I41md TaAs(001) on C2/c BeP2(11-1) by ML-r²SCAN+rVV10 with HSE06 band edges (remark: this method failed a lab check) -> barrier height ΦBn 0.85 eV
P213 CoSi(111) on Pnma NdGaO3(110) by ML-r²SCAN+rVV10 with HSE06 band edges (remark: this method failed a lab check; 4f levels left out) -> barrier height ΦBn 2.15 eV
Cu₂HgGeS₄(110) with a Ru₅Si₃(010) overlayer by ML-r²SCAN+rVV10 with HSE06 band edges (remark: this method failed a lab check) -> barrier height ΦBn 0.34 eV
Ca₂ZnN₂(001) with an YGe(111) overlayer by ML-r²SCAN+rVV10 with HSE06 band edges (remark: this method failed a lab check) -> barrier height ΦBn 0.55 eV
P63/mmc PtSn(10-10) on Ia-3 In2O3(110) by ML-r²SCAN+rVV10 with HSE06 band edges (remark: this method failed a lab check) -> barrier height ΦBn -0.19 eV
ScAl₃N₄(010) [wurtzite (11-20)] with a zirconium disilicide (021) overlayer by ML-r²SCAN+rVV10 with HSE06 band edges (remark: this method failed a lab check) -> barrier height ΦBn 2.00 eV
Li₂AgSb(110) with a Ru₂Si(100) overlayer by ML-r²SCAN+rVV10 with HSE06 band edges (remark: this method failed a lab check) -> barrier height ΦBn 0.88 eV
Si₃Ge(112) [diamond structure (110)] with a CuAl(001) overlayer by ML-r²SCAN+rVV10 with HSE06 band edges (remark: this method failed a lab check) -> barrier height ΦBn 0.48 eV
Fm-3m DyH2(111) on P63/mmc LiNbO2(0001) by ML-r²SCAN+rVV10 with HSE06 band edges (remark: this method failed a lab check; 4f levels left out) -> barrier height ΦBn 2.06 eV
tin monoxide (001) with a dititanium nitride (110) overlayer by ML-r²SCAN+rVV10 with HSE06 band edges (remark: this method failed a lab check) -> barrier height ΦBn -0.07 eV
red lead (100) with a pentamolybdenum trisilicide (101) overlayer by ML-r²SCAN+rVV10 with HSE06 band edges (remark: this method failed a lab check) -> barrier height ΦBn 0.08 eV
calcium iodide (0001) with a tantalum(110) overlayer by ML-r²SCAN+rVV10 with HSE06 band edges (remark: this method failed a lab check) -> barrier height ΦBn 1.08 eV
strontium cyanamide (01-12) with a dimolybdenum nitride (001) overlayer by ML-r²SCAN+rVV10 with HSE06 band edges (remark: this method failed a lab check) -> barrier height ΦBn 1.36 eV
Mg₃P₂O₈(011) with a zirconium disilicide (010) overlayer by ML-r²SCAN+rVV10 with HSE06 band edges (remark: this method failed a lab check) -> barrier height ΦBn 2.08 eV
cadmium oxide (100) with a Ti₂InN(0001) overlayer, coincidence cell 2 by ML-r²SCAN+rVV10 with HSE06 band edges (remark: this method failed a lab check) -> barrier height ΦBn -1.06 eV
AlGaAs₂(001) [zincblende (100)] with a Co₂Al₉(001) overlayer by ML-r²SCAN+rVV10 with HSE06 band edges (remark: this method failed a lab check) -> barrier height ΦBn 1.02 eV